{"formula": "CrNiAl2", "sg": "P4/mmm, tetragonal", "xc": "ML-r2SCAN", "formation enthalpy [eV per atom]": -0.4}
{"formula": "Th3Al4", "sg": "R-3, rhombohedral", "case": "(11-20) face", "xc": "ML-r2SCAN+rVV10", "surface energy γ [J/m2]": 1.4}
{"formula": "CaLaCu4", "sg": "Immm, orthorhombic", "xc": "ML-r2SCAN", "predicted band-gap energy [eV]": 0.0}
{"formula": "BeGaAl2GeN5", "sg": "Cmc2_1, orthorhombic", "case": "Pt atom occupying a Ge lattice site", "xc": "an ML model of the study of a defect (r2SCAN, against HSE06's band edges, with one trapped carrier's self-interaction removed)", "remark": "further charges may be stable", "ΔH_f of the defect at E_F = E_VBM + E_g/2 in its most favorable growth limit [eV]": 6.4}
{"formula": "PbCoOsO6", "sg": "P312, trigonal", "xc": "ML-r2SCAN+U and HSE06", "static dielectric constant κ": 28}
{"formula": "Sr2GeO4", "sg": "I4/mmm", "case": "(110) surface, from the bulk band edges", "xc": "ML-HSE06", "IP [eV]": 7.0}
{"formula": "amorphous Zr66Ba34 oxide", "xc": "ML-r2SCAN+rVV10", "remark": "a learned potential made the glass", "Young's modulus of elasticity [GPa]": 82}
{"formula": "gadolinium scandate", "sg": "Pnma, orthorhombic", "case": "(112) face", "xc": "ML-r2SCAN", "surface energy γ [J/m2]": 1.4}
{"formula": "Mn2VZn2F12", "sg": "Cmmm", "case": "(100) surface, from the bulk band edges", "xc": "ML-r2SCAN+U", "IP [eV]": 6.8}
{"formula": "Hg3Sc4S", "sg": "Cmmm, orthorhombic", "case": "(131) face", "xc": "ML-r2SCAN+rVV10", "surface energy γ [J/m2]": 1.2}
{"formula": "Ag2Cu2NpO4", "sg": "C2/m, monoclinic", "xc": "ML-r2SCAN", "m_h [m₀]": 3}
{"formula": "La3BiS6", "sg": "Cmc2_1, orthorhombic", "case": "(110) face", "xc": "ML-r2SCAN+rVV10", "surface energy γ [J/m2]": 0.6}
{"formula": "R-3m Bi3Se4(0001) on Pnma YFeSe3(100)", "xc": "ML-r2SCAN+rVV10", "remark": "this method failed a lab check", "work of separation [J/m2]": 0.4}
{"formula": "stack with a mixed oxide of calcium (75%) and radium (25%) between amorphous SiO2 and amorphous HfO2", "xc": "ML-r2SCAN", "remark": "a learned potential made the glass; this method failed a lab check; the HfO2 is largely crystalline", "V_t shift [V]": -0.99}
{"formula": "Cu3Ga3Te4S2", "sg": "P-42_1m, tetragonal", "case": "neutral Te vacancy, in the tellurium-rich limit", "xc": "ML-r2SCAN+rVV10", "E_form [eV]": 2.3}
{"formula": "Ta (110) deposited on HfSiO4 (100) (zircon type)", "xc": "ML-r2SCAN+rVV10", "remark": "this method failed a lab check", "work of separation [J/m2]": 1.6}
{"formula": "Ga0.5In0.5P/Al0.125Ga0.875As0.5625Sb0.4375 heterostructure (substrate: GaAs(001))", "xc": "ML-HSE06+SOC", "remark": "this method failed a lab check", "conduction band step from In0.5Ga0.5P to Al0.125Ga0.875As0.5625Sb0.4375 [eV]": 0.1}
{"formula": "PAsSe3", "sg": "P2_1/m, monoclinic", "case": "Ho atom occupying an As lattice site", "xc": "an ML model of the study of a defect (r2SCAN+rVV10, against HSE06's band edges)", "remark": "further charges may be stable", "ΔH_f of the defect at E_F = E_VBM + E_g/2 in its most favorable growth limit [eV]": 0.5}
{"formula": "SbSn2", "sg": "R-3m, rhombohedral", "case": "(10-14) face", "xc": "ML-r2SCAN", "adsorption energy E_ads of O at the r2SCAN level [eV]": 0.5}
{"formula": "K2Y3Ag4F15", "sg": "Pnma, orthorhombic", "xc": "ML-r2SCAN+rVV10", "modulus of elasticity in shear [GPa]": 21}
{"formula": "Na3BaCa2BiSb2", "sg": "Amm2, orthorhombic", "xc": "ML-r2SCAN+rVV10", "electron effective mass [m₀]": 0.4}
{"formula": "BaMgF4 (010) (Cmc2_1) on a SiSe2 (010) (Ibam) substrate", "xc": "ML-r2SCAN+rVV10 with HSE06 band edges", "valence band step from SiSe2 to BaMgF4 [eV]": -3.7}
{"formula": "Hf2Ta7Cr2W7", "sg": "Imma", "xc": "ML-r2SCAN", "intraband plasma frequency [eV]": 4.1}
{"formula": "a-Si-P-Ba-O (cation ratio Si:P:Ba = 40:36:24)", "xc": "ML-r2SCAN+rVV10", "remark": "a learned potential made the glass", "energy of formation ΔE_f [eV per atom]": -2.9}